Rough figures, taken from calculations and perturbed at random

crystal  space group  system  theory  remark  result
rhombohedral YOF  -  platinum hopping between interstitial positions, neutral  approximate r²SCAN  -  migration energy in the (0 0 1) plane 1.4 eV
Ti  P63/mmc  C migration by the interstitial mechanism, hcp  approximate r²SCAN  -  migration energy in the (0 0 1) plane 1.92 eV
ZB GaAs  -  defect pair of a boron-for-gallium substitution and a copper-for-gallium substitution (B(Ga)–Cu(Ga))  approximate HSE06  -  binding energy of the complex (positive if bound) for B(Ga)^{0} + Cu(Ga)^{2-} -> (B(Ga)-Cu(Ga))^{2-} -0.09 eV
wurtzite BeO  #186  defect pair of a vacancy on the beryllium sublattice and a vacancy on the oxygen sublattice (V(Be)–V(O))  approximate HSE06  -  (+/0) thermodynamic transition level above the valence band edge 1.88 eV
ZnGaInO4  #10  defect pair of a silicon-for-gallium substitution and a vacancy on the gallium sublattice (Si(Ga)–V(Ga)), ordered arrangement of the alloy atoms  approximate HSE06  Si_Ga–v_Ga can rearrange into a lower defect; the host may rearrange around v_Ga(0); v_Ga can rearrange into a lower defect  binding energy of the complex (positive if bound) for Fermi level in the middle of the gap 0.82 eV
alpha-Al2O3  #167  defect pair of a calcium-for-aluminum substitution and a nitrogen-for-oxygen substitution (Ca(Al)–N(O))  approximate HSE06  Ca_Al–N_O(+5) may not be converged; N_O(+4) may not be converged  binding energy of the complex (positive if bound) for Fermi level at the valence band maximum 2.18 eV
cubic Y2O3  #206  defect pair of a nitrogen-for-oxygen substitution and a silicon-for-yttrium substitution (N(O)–Si(Y))  approximate HSE06  -  binding energy of the complex (positive if bound) for N(O)^{-} + Si(Y)^{+} -> (N(O)-Si(Y))^{0} 1.1 eV
CaF2  #225  defect pair of a sodium-for-calcium substitution and a vacancy on the calcium sublattice (Na(Ca)–V(Ca))  approximate HSE06  the host may rearrange around Na_Ca–v_Ca(-1)  (−/2−) thermodynamic transition level above the valence band edge 1.99 eV
zinc-blende InP  #216  defect pair of a silicon-for-indium substitution and a vacancy on the indium sublattice (Si(In)–V(In))  approximate HSE06  Si_In–v_In can rearrange into a lower defect; v_In(0) can rearrange into a lower defect; the host may rearrange around v_In(0); v_In can rearrange into a lower defect  binding energy of the complex (positive if bound) for neutral defects 1.35 eV
ordered zinc-blende In0.5Ga0.5As  -  bromine hopping between interstitial positions, +1 charge state  approximate HSE06  -  migration energy in the (0 0 1) plane 0.65 eV
cubic Sc2O3  -  defect pair of a vacancy on the scandium sublattice and an interstitial hydrogen atom (V(Sc)–H(i))  approximate HSE06  the host may rearrange around v_Sc–H_i(+1)  (+/0) thermodynamic transition level above the valence band edge 1.9 eV
beta-Si3N4  P63/m  Mg on Si's site next to interstitial O  approximate HSE06  Mg_Si–O_i can rearrange into a lower defect  binding energy of the complex (positive if bound) for Mg(Si)^{2-} + O(i)^{0} -> (Mg(Si)-O(i))^{2-} 0.52 eV
monoclinic HfO2  -  defect pair of a niobium-for-hafnium substitution and a sulfur-for-oxygen substitution (Nb(Hf)–S(O))  approximate HSE06  a level of Nb_Hf–S_O may be missing  binding energy of the complex (positive if bound) for Nb(Hf)^{0} + S(O)^{0} -> (Nb(Hf)-S(O))^{0} 0.72 eV
BN  F-43m  S on N's site next to Si on B's site  approximate HSE06  -  binding energy of the complex (positive if bound) for S(N)^{+} + Si(B)^{0} -> (S(N)-Si(B))^{+} -0.51 eV
diamond cubic Si  #227  defect pair of gallium at a substitutional site and an interstitial lithium atom (Ga(Si)–Li(i))  approximate HSE06  -  binding energy of the complex (positive if bound) for Ga(Si)^{-} + Li(i)^{+} -> (Ga(Si)-Li(i))^{0} 0.42 eV
baddeleyite (ZrO2)  -  defect pair of a germanium-for-zirconium substitution and an interstitial fluorine atom (Ge(Zr)–F(i))  approximate HSE06  Ge_Zr–F_i can rearrange into a lower defect; the host may rearrange around F_i(0); F_i can rearrange into a lower defect  binding energy of the complex (positive if bound) for Ge(Zr)^{0} + F(i)^{0} -> (Ge(Zr)-F(i))^{0} 0.69 eV
beta-Ga2O3  #12  defect pair of a lithium-for-gallium substitution and a nitrogen-for-oxygen substitution (Li(Ga)–N(O))  approximate HSE06  -  binding energy of the complex (positive if bound) for Li(Ga)^{-} + N(O)^{+} -> (Li(Ga)-N(O))^{0} 1.58 eV
wurtzite AlN  -  defect pair of a boron-for-aluminum substitution and a beryllium-for-aluminum substitution (B(Al)–Be(Al))  approximate HSE06  the host may rearrange around B_Al–Be_Al(+1)  binding energy of the complex (positive if bound) for B(Al)^{+} + Be(Al)^{0} -> (B(Al)-Be(Al))^{+} 0.27 eV
α-quartz SiO2  -  hafnium hopping between interstitial positions, +2 charge state  approximate HSE06  The lowest form's or the saddle's largest moves, in the smaller cell and then in HSE06, add up to over 0.8 Å, so HSE06's value is less sure; At the highest saddle the closed shell isn't the lowest electronic state  migration energy along [0 0 1] 1.39 eV
bulk 2H-WS2  -  sodium hopping between interstitial positions, +1 charge state  approximate r²SCAN  r2SCAN's barrier changed by -0.16 eV from the smaller supercell to the larger, so it may not be converged in the cell's size  migration energy in the (0 0 1) plane 1.13 eV
rutile SnO2  -  defect pair of a nitrogen-for-oxygen substitution and a zinc-for-tin substitution (N(O)–Zn(Sn))  approximate HSE06  -  binding energy of the complex (positive if bound) for N(O)^{0} + Zn(Sn)^{2-} -> (N(O)-Zn(Sn))^{2-} 0.15 eV
4H-SiC  #186  defect pair of a magnesium-for-silicon substitution and an interstitial oxygen atom (Mg(Si)–O(i))  approximate HSE06  -  (+/0) thermodynamic transition level above the valence band edge 0.36 eV
diamond (C)  -  defect pair of aluminum at a substitutional site and a vacancy (Al(C)–V(C))  approximate HSE06  -  binding energy of the complex (positive if bound) for Al(C)^{-} + V(C)^{0} -> (Al(C)-V(C))^{-} 6.83 eV
GaN  P63mc  P migration by the vacancy mechanism, wurtzite, on N's site, paired with a vacancy of N, charge +1  approximate r²SCAN  -  Em (3D) 5.45 eV
zinc-blende GaP  #216  defect pair of a cadmium-for-gallium substitution and an oxygen-for-phosphorus substitution (Cd(Ga)–O(P))  approximate HSE06  -  (0/2−) thermodynamic transition level below the conduction band edge 0.28 eV
ZrSiO4  #141  defect pair of a lanthanum-for-zirconium substitution and a nitrogen-for-oxygen substitution (La(Zr)–N(O))  approximate HSE06  La_Zr–N_O(+4) may not be converged; the host may rearrange around La_Zr–N_O(+4); N_O(+5) can rearrange into a lower defect; N_O(+5) may not be converged; the host may rearrange around N_O(+5)  binding energy of the complex (positive if bound) for La(Zr)^{-} + N(O)^{5+} -> (La(Zr)-N(O))^{4+} 1.14 eV
Al  Fm-3m  B migration by the interstitial mechanism, fcc  approximate r²SCAN  -  Em (3D) 1.57 eV
HfZrO4  Pc  Y on Hf's site next to interstitial H, an ordered alloy  approximate HSE06  -  (+/0) thermodynamic transition level above the valence band edge 0.31 eV
HfSiO4  #141  defect pair of an aluminum-for-silicon substitution and a titanium-for-hafnium substitution (Al(Si)–Ti(Hf))  approximate HSE06  -  binding energy of the complex (positive if bound) for Al(Si)^{-} + Ti(Hf)^{0} -> (Al(Si)-Ti(Hf))^{-} 0.39 eV
diamond-cubic Ge  -  defect pair of arsenic at a substitutional site and antimony at a substitutional site (As(Ge)–Sb(Ge))  approximate HSE06  -  binding energy of the complex (positive if bound) for As(Ge)^{+} + Sb(Ge)^{+} + 2 e⁻ -> (As(Ge)-Sb(Ge))^{0} 0.26 eV
orthorhombic YF3  -  iron hopping between interstitial positions, +3 charge state, unpaired electrons: 5  approximate HSE06  -  migration energy along [0 1 0] 1.85 eV
wurtzite ZnO  P63mc  Li on Zn's site next to Li on Zn's site  approximate HSE06  -  (−/2−) thermodynamic transition level below the conduction band edge 1.28 eV